A fitted model's guesses for materials that may not exist (not first-principles results)

Formula  Symmetry  System  Theory  Energy to exchange two nearby atoms [eV]
Hf₂Mo₂N  P4₃32, no. 212  Hf_Mo + Mo_Hf antisite pair, charge: 0  ML-DFT-r2SCAN  1.73